Compound; Space group; System; Functional; Remark; Result
Lu2Ni2In; P4/mbm; -; ML-HSE06; -; formation energy -0.6 eV atom⁻¹
Al2WO6; P321; neutral O vacancy, O-rich; ML-r2SCAN+U; -; ΔEf 5.9 eV
elemental tantalum; Im-3m; dilute solid solution of calcium; ML-r2SCAN; -; solution energy referenced to the solute's elemental chemical potential 3.0 eV
R-3m RbErS2(10-11) on P63/mmc MoP2(0001), fit 2; -; -; ML-r2SCAN+rVV10 with HSE06 band edges; 4f levels left out; Ev(RbErS2) - Ev(MoP2) -1.4 eV